Predictions of a model fitted to DFT for real and hypothetical materials (not first-principles results)

Q: What does ML-r2SCAN+rVV10 give for BaAuGaSe3 (space group P4/n, tetragonal) (at 300 K)?
A: The monoisotopic lattice thermal conductivity is 0.71 W/(m K).

Q: What does ML-r²SCAN give for amorphous SiO2/HfO2 with an oxide layer of 75% Ce and 25% Ge (remark: a learned potential made the glass; this method failed a lab check; the HfO2 is largely crystalline)?
A: The Vth change is -0.467 V.

Q: What does ML-r²SCAN give for Y2IrPdIn4 (space group Amm2, orthorhombic)?
A: The shear modulus is 36.5 GPa.

Task: estimate the ML-r²SCAN result for the V3Si/CdSe(000-1) interface.
Answer: γ_int 0.60 J m-2

Q: What does ML-r²SCAN give for glassy Al19.3Y7.4Zr6.6La5.4O61.3 (remark: a learned potential made the glass)?
A: The total dielectric constant (electronic + ionic) is 15.5.

Task: estimate the ML-r2SCAN+rVV10 result for a dilute Ga solute in Sb (space group R-3m).
Answer: dissolution energy from the elemental solute 0.24 eV

Q: What does ML-r²SCAN give for Mg3CdSe4 (space group P-43m, cubic)?
A: The hole effective mass mh* is 1.25 m₀.

Task: estimate the ML-r²SCAN result for Ni and Hf on each other's sites in Hf3NiC4 (space group Immm, orthorhombic) (charge: 0).
Answer: formation energy of a close antisite pair 4.22 eV

Q: What does ML-r2SCAN+rVV10 give for the graphite/GeSe monolayer contact?
A: The work of adhesion W_adh for rigid separation is 0.37 J m-2.

Q: What does ML-r2SCAN+rVV10 give for glassy Si21.1Mg9.8B3.4Al3.4O62.3 (remark: a learned potential made the glass)?
A: The E_form is -2.95 eV per atom.

Task: estimate the ML-r²SCAN result for crystalline TaAuC2 in contact with amorphous HfO2, interfacial oxygen 7 nm⁻² (remark: a learned potential made the glass).
Answer: work of adhesion Wad for rigid separation 2.68 J m-2

Q: What does ML-r2SCAN with HSE06 band edges give for the ScNiGa2/α-Ga2O3(0001) interface (remark: this method failed a lab check)?
A: The n-SBH is 0.05 eV.